Provenance: each value below was estimated by a machine-learned model emulating the named method, and none was calculated or measured. Some random noise has been added.

Here the binding energy (positive if they attract) (between neutral defects) for a vacancy of Si next to interstitial Fe in zinc-blende SiGe (F-43m, an ordered alloy) is given by ML-estimated HSE as about 3.3 eV.
The ML-estimated HSE prediction for the interstitial trapping energy of a single niobium interstitial bound to a single C3V defect in diamond cubic Si (remark: all defects neutral) is 4.3 eV.
The cluster binding energy (isolated neutral vacancy and dopants minus the neutral cluster) for a dopant-vacancy complex of composition SIn2V in diamond cubic Si (Fd-3m), according to ML-estimated HSE, is 6.2 eV.
Applied to Ni on Si's site next to interstitial W in zinc-blende SiGe (F-43m, an ordered alloy), ML-estimated HSE gives the binding energy for neutral pair from neutral constituents (positive means attraction) as about 2.1 eV.
We report the ML-estimated HSE E_bind for neutral pair from neutral constituents (positive means attraction) for a vanadium substitutional on Ge next to interstitial Fe in zinc-blende Si0.5Ge0.5 (ordered arrangement of the alloy atoms) as 1.53 eV.
The ML-estimated HSE result for the E_bind (positive if bound) for neutral pair from neutral constituents of Te on Ge's site next to interstitial H in diamond-cubic Ge (Fd-3m) is 1.0 eV.
The attachment energy (one extra neutral interstitial joining a neutral cluster, positive if bound) obtained with ML-estimated HSE for Si containing the Na_i defect attached to the vacancy-centred Mg4V cluster is 1.7 eV.
System: the vacancy-centred Te2Be2V cluster in diamond cubic silicon; functional: ML-estimated HSE; overall cluster binding energy (all species neutral, positive when more stable than the fully separated parts): 9.60 eV.
If ML-estimated HSE is used for the Ag-Li pair (Ag_{Ge}–Li_{i}) in germanium (Ge), the resulting binding energy (neutral pair from neutral constituents, > 0 is attractive) is about 1.2 eV.
We report the ML-estimated HSE pair binding energy (neutral pair from neutral constituents, positive if bound) for Be on Ge's site next to interstitial Na in diamond-cubic Ge (Fd-3m) as 0.9 eV.
For the Cᵢ–In_Si center in zinc-blende SiGe (F4̄3m, cubic, ordered mixed crystal), ML-estimated HSE gives the binding energy (positive if they attract) (between neutral defects) as about 0.88 eV.
The ML-estimated HSE number for the incremental binding energy (separate cluster and interstitial minus the combined complex, all neutral) of interstitial copper held at a cluster of one As substituted next to a vacancy in diamond cubic Si (Fd-3m) is 3.75 eV.
For the association energy (neutral pair from neutral constituents, positive if bound) for the complex formed by Br replacing Ge and a Hf interstitial in zinc-blende Si0.5Ge0.5 (an ordered alloy), the ML-estimated HSE value is 2.7 eV.
Note on Cl at a substitutional site paired with vanadium at an interstitial site in diamond-cubic Ge: binding energy (positive if they attract) (between neutral defects) with ML-estimated HSE is 2.27 eV.
